ML-r²SCAN gives BaNi5Ga3 in P63/mmc an interband ε2 (3 eV) of 8.7.
ML-r²SCAN gives tetragonal ScNb4Cu3Ni24 in P4/mmm an interband ε2 (3 eV) of 18.8.